Machine-learning estimates:

ML-r2SCAN+rVV10 with HSE06 band edges run on 1L-WSi₂N₄ supported on ZrSiTe (remark: this method failed a lab check) finished: electron barrier = 1.90 eV
ML-r2SCAN+rVV10 with HSE06 band edges run on 1L-PtS₂ supported on 1T-TaS₂ (remark: this method failed a lab check) finished: electron barrier = 0.96 eV
ML-r2SCAN+rVV10 with HSE06 band edges run on monolayer PtS2 on Sb(10-11) (remark: this method failed a lab check) finished: electron barrier = 0.60 eV
ML-r2SCAN+rVV10 with HSE06 band edges run on 1L-SnSe supported on Pd(110) (remark: this method failed a lab check) finished: electron barrier = 0.75 eV
ML-r2SCAN+rVV10 with HSE06 band edges run on 1L-TiS₃ supported on Ta(110) (remark: this method failed a lab check) finished: electron barrier = -0.05 eV
ML-r2SCAN+rVV10 with HSE06 band edges run on 1L-α-In₂Se₃ (octahedral In down) supported on Co(0001) (remark: this method failed a lab check) finished: electron barrier = -0.31 eV
ML-r2SCAN+rVV10 with HSE06 band edges run on 1L-PtSe₂ supported on Ti(0001) (remark: this method failed a lab check) finished: electron barrier = 1.52 eV
ML-r2SCAN+rVV10 with HSE06 band edges run on 1L-ZrSe₃ supported on Mg(0001) (remark: this method failed a lab check) finished: electron barrier = 0.15 eV
ML-r2SCAN+rVV10 with HSE06 band edges run on 1L-WS₂ supported on Tl(10-10) (remark: this method failed a lab check) finished: electron barrier = 0.32 eV
ML-r2SCAN+rVV10 with HSE06 band edges run on 1L-Bi₂Se₃ supported on NiTe₂ (remark: this method failed a lab check) finished: electron barrier = -0.62 eV
ML-r2SCAN+rVV10 with HSE06 band edges run on 1L-TiS₃ supported on Cu(111) (remark: this method failed a lab check) finished: electron barrier = 0.19 eV
ML-r2SCAN+rVV10 with HSE06 band edges run on monolayer ZrSe2 on Cd(0001) (remark: this method failed a lab check) finished: electron barrier = 0.21 eV
ML-r2SCAN+rVV10 with HSE06 band edges run on 1L-MoSi₂N₄ supported on TiC(100) (remark: this method failed a lab check) finished: electron barrier = 0.77 eV
ML-r2SCAN+rVV10 with HSE06 band edges run on 1L-SnS supported on Ta(100) (remark: this method failed a lab check) finished: electron barrier = 0.88 eV
ML-r2SCAN+rVV10 with HSE06 band edges run on monolayer WSi2N4 on Os(10-10) (remark: this method failed a lab check) finished: electron barrier = 1.12 eV
ML-r2SCAN+rVV10 with HSE06 band edges run on 1L-ZrNCl supported on Sn(101) (remark: this method failed a lab check) finished: electron barrier = 0.18 eV
ML-r2SCAN+rVV10 with HSE06 band edges run on 1L-antimonene supported on Cu(100) (remark: this method failed a lab check) finished: electron barrier = 0.74 eV
ML-r2SCAN+rVV10 with HSE06 band edges run on monolayer TiS3 on Zn(10-10) (remark: this method failed a lab check) finished: electron barrier = 0.21 eV
ML-r2SCAN+rVV10 with HSE06 band edges run on 1L-SnO supported on Td-MoTe₂ (remark: this method failed a lab check) finished: electron barrier = 2.51 eV
ML-r2SCAN+rVV10 with HSE06 band edges run on 1L-GeS supported on Sn(101) (remark: this method failed a lab check) finished: electron barrier = 1.02 eV
ML-r2SCAN+rVV10 with HSE06 band edges run on 1L-WSi₂N₄ supported on Ti₃C₂Cl₂ (remark: this method failed a lab check) finished: electron barrier = 1.90 eV
ML-r2SCAN+rVV10 with HSE06 band edges run on monolayer PdS2 on RhTe2 (remark: this method failed a lab check) finished: electron barrier = 0.96 eV
ML-r2SCAN+rVV10 with HSE06 band edges run on 1L-WS₂ supported on NiTe₂ (remark: this method failed a lab check) finished: electron barrier = 0.84 eV
ML-r2SCAN+rVV10 with HSE06 band edges run on monolayer MoS2 on PtTe (remark: this method failed a lab check) finished: electron barrier = 0.74 eV
ML-r2SCAN+rVV10 with HSE06 band edges run on 1L-arsenene supported on Ti(0001) (remark: this method failed a lab check) finished: electron barrier = 1.14 eV
ML-r2SCAN+rVV10 with HSE06 band edges run on monolayer antimonene on Pb(110) (remark: this method failed a lab check) finished: electron barrier = 0.64 eV
ML-r2SCAN+rVV10 with HSE06 band edges run on 1L-α-In₂Se₃ (tetrahedral In down) supported on Co(0001) (remark: this method failed a lab check) finished: electron barrier = 0.14 eV
ML-r2SCAN+rVV10 with HSE06 band edges run on 1L-GaTe supported on Co(0001) (remark: this method failed a lab check) finished: electron barrier = 0.57 eV
ML-r2SCAN+rVV10 with HSE06 band edges run on monolayer PtSe2 on HfTe2 (remark: this method failed a lab check) finished: electron barrier = 0.80 eV
ML-r2SCAN+rVV10 with HSE06 band edges run on 1L-BiOCl supported on Mo(110) (remark: this method failed a lab check) finished: electron barrier = -0.43 eV
ML-r2SCAN+rVV10 with HSE06 band edges run on monolayer MoTe2 on CoSi2(111) (remark: this method failed a lab check) finished: electron barrier = 1.08 eV